Q: What does ML-r²SCAN give for SrGa2O4 (space group Ama2)?
A: The mean polar LO phonon energy is 43.8 meV.

Q: What does ML-r²SCAN+rVV10 and r²SCAN give for ZnGeSe3 (space group C2/m)?
A: The mean polar LO phonon energy is 25.2 meV.

Task: estimate the ML-r²SCAN result for Ca2(S2O5)(SO3) (space group P-1).
Answer: mean polar LO phonon energy 48.2 meV

Q: What does ML-r²SCAN give for SrCr2O4 (space group Cmc21)?
A: The mean polar LO phonon energy is 61.4 meV.

Q: What does ML-r²SCAN give for Ni2(SeO3)F2 (space group Pnma)?
A: The mean polar LO phonon energy is 59.8 meV.

Q: What does ML-r²SCAN+rVV10 and r²SCAN give for Pb2PuCl8 (space group C2/m)?
A: The mean polar LO phonon energy is 21.1 meV.

Task: estimate the ML-r²SCAN result for RbNa2Al4Ti6N13 (space group P1).
Answer: mean polar LO phonon energy 75.7 meV

Task: estimate the ML-r²SCAN result for Gd2VO4(NbO4) (space group I-4m2).
Answer: mean polar LO phonon energy 62.5 meV